formula & symmetry & case & method & remark & result \\
\hline
InNa$_{3}$O$_{8}$P$_{2}$ & #12 & F$_{\mathrm{i}}$ defect, at the defect's most favorable μ limit & ML-r²SCAN with HSE06 band edges & further charges may be stable & formation energy with Fermi level in mid gap 1.64 eV \\
Cl$_{2}$Cs$_{2}$Na$_{2}$PdTe$_{2}$ & #65 & Zn$_{\mathrm{i}}$ defect & an ML model of the study of a defect (r²SCAN+rVV10, against HSE06's band edges) & further charges may be stable & defect's formation energy in mid-gap, under the growth that favours it 2.13 eV \\
NaHSO4 & P212121 & interstitial Ir & an ML model of the study of a defect (r²SCAN, against HSE06's band edges) & further charges may be stable & defect's formation energy in mid-gap, under the growth that favours it 4.91 eV \\
O$_{4}$SrTm$_{2}$ & #63 & Li$_{\mathrm{Sr}}$ defect & an ML model of the study of a defect (r²SCAN, against HSE06's band edges, with one trapped carrier's self-interaction removed) & further charges may be stable & defect's formation energy in mid-gap, under the growth that favours it 0.67 eV \\
IrSbS & Pbca & As on S's site, in the growth that favours it most & ML-r²SCAN with HSE06 band edges & further charges may be stable & formation energy with Fermi level in mid gap 0.54 eV \\
As$_{2}$GeSe$_{4}$ & #166 & I$_{\mathrm{Se}}$ defect & an ML model of the study of a defect (r²SCAN+rVV10, against HSE06's band edges) & further charges may be stable & defect's formation energy in mid-gap, under the growth that favours it 1.44 eV \\
O$_{5}$S$_{2}$Tb$_{2}$Ti$_{2}$ & #139 & N$_{\mathrm{S}}$ defect, at the defect's most favorable μ limit & ML-r²SCAN with HSE06 band edges & further charges may be stable & formation energy with Fermi level in mid gap 2.70 eV \\
DyKS$_{2}$ & #166 & O$_{\mathrm{S}}$ defect, at the defect's most favorable μ limit & ML-r²SCAN+rVV10 with HSE06 band edges & further charges may be stable & formation energy with Fermi level in mid gap 0.87 eV \\
Mg$_{4}$SSe$_{3}$ & #31 & Ge$_{\mathrm{S}}$ defect, at the defect's most favorable μ limit & ML-r²SCAN+rVV10 with HSE06 band edges & further charges may be stable & formation energy with Fermi level in mid gap 2.75 eV \\
SrAc2Gd2O7 & P42/mnm & Ac on Sr's site, in the growth that favours it most & ML-r²SCAN with HSE06 band edges & further charges may be stable & formation energy with Fermi level in mid gap -1.30 eV \\
chalcopyrite-ordered As$_{2}$GaIn & - & Ag$_{\mathrm{In}}$ defect, at the defect's most favorable μ limit & ML-r²SCAN+rVV10 with HSE06 band edges & further charges may be stable & formation energy with Fermi level in mid gap 1.41 eV \\
As$_{4}$B$_{2}$CdGe & #121 & Sb$_{\mathrm{Ge}}$ defect, at the defect's most favorable μ limit & ML-r²SCAN+rVV10 with HSE06 band edges & further charges may be stable & formation energy with Fermi level in mid gap 1.21 eV \\
AlNa$_{3}$P$_{2}$ & #72 & Cl$_{\mathrm{i}}$ defect & an ML model of the study of a defect (r²SCAN, against HSE06's band edges) & further charges may be stable & defect's formation energy in mid-gap, under the growth that favours it 2.02 eV \\
Ga$_{2}$MgO$_{4}$ & #227 & Ga$_{\mathrm{Mg}}$ defect, at the defect's most favorable μ limit & ML-r²SCAN with HSE06 band edges & further charges may be stable & formation energy with Fermi level in mid gap -1.53 eV \\
Au$_{2}$K$_{2}$MgTe$_{4}$Zn & #6 & H$_{\mathrm{i}}$ defect & an ML model of the study of a defect (r²SCAN, against HSE06's band edges) & further charges may be stable & defect's formation energy in mid-gap, under the growth that favours it 1.43 eV \\
Se$_{2}$Te & #166 & N$_{\mathrm{Se}}$ defect, at the defect's most favorable μ limit & ML-r²SCAN+rVV10 with HSE06 band edges & further charges may be stable & formation energy with Fermi level in mid gap 3.27 eV \\
NASICON-type O$_{12}$P$_{3}$RbSn$_{2}$ & - & Se$_{\mathrm{O}}$ defect, at the defect's most favorable μ limit & ML-r²SCAN with HSE06 band edges & further charges may be stable & formation energy with Fermi level in mid gap 1.50 eV \\
Ga$_{2}$O$_{3}$ & #12 & V$_{\mathrm{Ga}}$ defect, at the defect's most favorable μ limit & ML-r²SCAN with HSE06 band edges & further charges may be stable & formation energy with Fermi level in mid gap 5.27 eV \\
Cu$_{2}$Se$_{3}$Si & #9 & Mg$_{\mathrm{Cu}}$ defect, at the defect's most favorable μ limit & ML-r²SCAN with HSE06 band edges & further charges may be stable & formation energy with Fermi level in mid gap 0.94 eV \\
Na$_{3}$Se$_{4}$V & #215 & As$_{\mathrm{Se}}$ defect, at the defect's most favorable μ limit & ML-r²SCAN with HSE06 band edges & further charges may be stable & formation energy with Fermi level in mid gap 1.74 eV \\
Al$_{2}$S$_{3}$ & #141 & Ga$_{\mathrm{Al}}$ defect, at the defect's most favorable μ limit & ML-r²SCAN with HSE06 band edges & further charges may be stable & formation energy with Fermi level in mid gap 0.26 eV \\
Ge2P2S6 & Pc & S vacancy, in the growth that favours it most & ML-r²SCAN+rVV10 with HSE06 band edges & further charges may be stable & formation energy with Fermi level in mid gap 0.75 eV \\
Cd$_{3}$HgS$_{4}$ & #215 & V$_{\mathrm{S}}$ defect, at the defect's most favorable μ limit & ML-r²SCAN+rVV10 with HSE06 band edges & further charges may be stable & formation energy with Fermi level in mid gap 1.62 eV \\
Sr2Al6O11 & Pnnm & interstitial H & an ML model of the study of a defect (r²SCAN, against HSE06's band edges) & further charges may be stable & defect's formation energy in mid-gap, under the growth that favours it 1.15 eV \\